Estimates for ideal, clean interfaces

According to ML-predicted r2SCAN+rVV10, fcc Au(110) grown on cubic Th3P4(110) (remark: this method failed a lab check: work of separation) has an ideal work of separation (W_sep) of 2.1 J/m².

According to ML-predicted r2SCAN+rVV10, P63/mmc Nb2AlC(0001) on P21/c MoO2(100) has an ideal work of separation (W_sep) of 3.3 J/m².

At the ML-predicted r2SCAN+rVV10 level, tetragonal WO3(001) grown on cubic Cs2PtCl6(100) shows an ideal work of separation (W_sep) of 0.2 J/m².

At the ML-predicted r2SCAN+rVV10 level, orthorhombic Cr3C2(100) grown on bcc W(100) shows an ideal work of separation (W_sep) of 5.4 J/m².

According to ML-predicted r2SCAN+rVV10, P-3m1 Ba5Nb4O15(0001) on P63/mmc ScAl3C3(0001) has an ideal work of separation (W_sep) of 1.8 J/m².

According to ML-predicted r2SCAN+rVV10, orthorhombic PtGeSe(010) grown on cubic SnF3(110) has an ideal work of separation (W_sep) of 0.3 J/m².

According to ML-predicted r2SCAN+rVV10, trigonal Pr2O3(0001) grown on tetragonal TeO2(110) has an ideal work of separation (W_sep) of 1.3 J/m².

According to ML-predicted r2SCAN+rVV10, Ag(111) on Y-ended YB2(0001) (aluminium diboride structure) (remark: this method has passed no lab check, and failed one on pairs that react) has a separation work of 2.3 J/m².